{"compound": "amorphous Hf55Bi23Ta22 oxide", "method": "ML-r²SCAN+rVV10", "remark": "a learned potential made the glass", "E_form [eV atom⁻¹]": -3.10}